Formula; Symmetry; Theory; Spin polarisation of current [%]
Th2CoNiC2; C2/m; ML-r²SCAN; 7
Ti6MnAl3; P2_1/m; ML-r²SCAN; 3
HfCo4Si2; P4_2/mnm; ML-r²SCAN; 52
Ni2TiRe3; R-3m; ML-r²SCAN; 2